Note: every value here is a machine-learned estimate of the named method's result; none was calculated or measured. Some random noise has been added.

Based on ML-predicted r2SCAN+rVV10, the relaxed work of adhesion for Ir(001)/NaF(001) (rock salt structure) with an amount of Si equivalent to 3/4 ML between film and substrate (remark: this method failed a lab check: a work of adhesion's change between two substrates) is estimated at 0.64 J/m².
For the relaxed adhesion energy (work per area to split the interface, minimized over which surface keeps the impurity) of V(110)/Hf-ended orthorhombic perovskite-type SrHfO3(101) with 5.3e14 atoms/cm² of N between film and substrate (remark: not checked against measurements), ML-predicted r2SCAN yields 1.07 J/m².
The value we adopt for the ML-predicted r2SCAN work of separation (relaxed, with the impurity staying on whichever surface gives the lower energy) of the Pd(111)/Ta2O5(100) (B-type pentoxide structure) stack with B impurities at 4.7e14 cm⁻² between the layers (remark: not checked against measurements) is 1.21 J/m2.
The entry for a single vanadium interstitial held at a vacant site bordered by four Be in substitutional positions in Si (Fd-3m) records the ML-predicted HSE06 trap binding energy (last interstitial only, all species neutral, positive if trapped) as 2.6 eV.
Note that the ML-predicted HSE06 binding energy (cost of moving the two defects far apart, all species neutral) for monolayer WSe2 containing an added Fe atom on top of the layer and an adsorbed Pt atom as nearest neighbours is about 2.4 eV.
ML-predicted HSE06 predicts the pair binding energy (neutral charge states, negative if unbound) for monoclinic HfO2 containing a single Na interstitial and Bi on the O sublattice as nearest neighbours to be about 2.8 eV.
The ML-predicted HSE06 data give the stepwise interstitial binding energy for Si (Fd-3m) containing an extra Na atom between lattice sites attached to a dopant-vacancy complex of composition S2V (remark: all defects neutral) as 2.4 eV.
For a complex of Cu substituting for Ge and an extra C atom between lattice sites at nearest-neighbour separation in SiGe, the neutral complex binding energy expected from ML-predicted HSE06 is 2.2 eV.
Result for fluorite-type SrF2(110) coated with Al(111), with 11.4 F atoms per square nanometre at the boundary (remark: not checked against measurements), ML-predicted r2SCAN level, work of separation (relaxed, with the impurity staying on whichever surface gives the lower energy): about 0.98 J/m2.
